Machine-learning estimates, not calculations

baddeleyite (ZrO2), strontium replacing a zirconium atom next to a nitrogen atom at an interstitial site by estimated HSE06 => energy gain upon Sr_Zr(-2) + N_i(-1) → Sr_Zr–N_i(-3) 0.04 eV
CdTe, diffusing Co interstitials with charge -1, zinc-blende by surrogate r2SCAN => migration energy 0.56 eV
HfO2, B_Hf bound to a nearest-neighbour Hf vacancy carrying total charge -5, monoclinic by ML-estimated r2SCAN => migration barrier 2.29 eV
SiC (space group F-43m), migration of interstitial tantalum, 3C, charge 0 by ML-r2SCAN => energy barrier for diffusion (excluding formation) 1.62 eV
wurtzite AlN, nearest-neighbor pair of a phosphorus atom occupying an aluminum site and substitutional chlorine on the nitrogen sublattice by ML-estimated HSE06 => complex binding energy, Cl_N(0) + P_Al(0) → Cl_N–P_Al(0) 3.32 eV
BAs, diffusing Cu interstitials carrying total charge +2, zinc-blende by estimated r2SCAN => migration barrier 1.27 eV
SiGe, ordered as zinc blende (the real alloy is random), O_Ge-O_i complex by surrogate HSE06 (remark: shallow levels aren't counted) => transition level above valence band (0/-2) 1.06 eV
β-Ga2O3, Ni interstitial beside interstitial N by ML-predicted HSE06 => binding energy for all-neutral constituents 1.56 eV
ZnO (space group P63mc), Fe on interstitial sites [+1], wurtzite by surrogate r2SCAN => migration barrier 0.51 eV
α-quartz SiO2 (space group P3221), substitutional S on the O sublattice next to a F atom at an interstitial site by ML-predicted HSE06 => binding energy associated with S_O(0) + F_i(-1) → S_O–F_i(-1) 0.57 eV
zinc-blende GaAs (space group F-43m), indium atom occupying a gallium site paired with potassium on the gallium site by ML-estimated HSE06 => binding energy, neutral complex from neutral partners 0.08 eV
β-Si3N4 (space group P63/m), complex of an O atom occupying a N site and P replacing a N atom by ML-estimated HSE06 (remark: shallow levels aren't counted) => -1/-3 charge-state transition energy above the VBM 5.06 eV
WSe2 (space group P63/mmc), interstitial iron diffusion, bulk 2H, charge 0 by surrogate r2SCAN => migration barrier 1.09 eV
rhombohedral LaAlO3, Sb atom at an interstitial site carrying total charge +1 by surrogate HSE06 => migration energy 1.07 eV
InGaAs2 (space group P-4m2), Ru migration by the interstitial mechanism, ordered zinc-blende, charge +2 by ML-HSE06 => migration barrier 0.95 eV
α-Al2O3, interstitial K beside Na at an Al site by ML-estimated HSE06 => stabilization energy of the pair in Na_Al(0) + K_i(+1) → Na_Al–K_i(+1) 0.79 eV
wurtzite GaN (space group P63mc), V_Ga-O_i pair by ML-predicted HSE06 (remark: shallow levels aren't counted) => (-2/-3) level measured from the valence band maximum 2.66 eV
diamond, nearest-neighbour configuration of one Zn atom in place of a host C atom and Ga substituting for C by ML-estimated HSE06 (remark: shallow levels aren't counted) => energy of the -1/-2 transition below the conduction band bottom 0.26 eV
diamond cubic Si, Al_Si substitutional defect immediately neighbouring the Ag_Si substitutional defect by estimated HSE06 => energy lowering upon pairing, Ag_Si(+1) + Al_Si(-1) + h⁺ → Ag_Si–Al_Si(+1) 1.32 eV
BN (space group F-43m), migration of interstitial Cr, zinc-blende, charge 0 by ML-r2SCAN => migration barrier 2.36 eV
HfSiO4, Ga interstitial with charge -1, zircon-type by ML-estimated r2SCAN => migration barrier 0.51 eV
wurtzite BeO, Cu_Be-Nb_Be pair by surrogate HSE06 (remark: shallow levels aren't counted) => CBM-referenced depth of ε(-2/-3) 0.27 eV
hexagonal La2O3, Mg-on-La substitution and F occupying one O site on neighbouring sites by ML-HSE06 => binding energy for E_F pinned at mid-gap 0.42 eV
rutile GeO2, K at a site normally held by Ge and interstitial Na on neighbouring sites by ML-predicted HSE06 => fixed-charge binding energy (q = +2) 0.22 eV
bulk 2H-MoS2, P atom at an interstitial site in the +1 charge state by ML-predicted HSE06 => migration enthalpy 0.92 eV